Properties predicted by machine learning for real and hypothetical materials (not first-principles results):

Calculations on the (10-11) facet of BiCrO3 (bismuth chromium oxide) in R3m, no. 160 with ML-r²SCAN+U yield a surface energy of 1.17 J/m².

With ML-r2SCAN, we obtain for the (010) facet of BaSc4Te7 (barium scandium telluride) in Pmn2_1, no. 31 a surface energy of 0.37 J/m².